Q: What does ML-PBEsol give for Y3Ru4Si12 (Cmce)?
A: The electron-phonon resistivity at 300 K is 108 μΩ-cm.

Task: estimate the ML-HSE06 result for B2YTaO7 (Cmcm).
Answer: electronic dielectric constant 3.6